Crystal; Method; Remark; Work of separation W_sep [J/m²]
bilayer LiNH3I; ML-r2SCAN+rVV10; this method failed a lab check; 0.272